Surrogate-model predictions

I4/mmm Sr2ZnN2(001) on P21/c ZrO2(111) was studied in surrogate r2SCAN+rVV10, where its work of separation equals 0.82 J/m^2.

Within surrogate r2SCAN+rVV10, body-centered cubic tungsten (100)/gold (100) is found to have a work of separation of 3.96 J/m^2.